# Approximate values from a learned model for known or invented materials

With ML-r2SCAN + SOC, we obtain for Rb4PbO4 in #2 a spin splitting ΔEVB of 0.00 meV.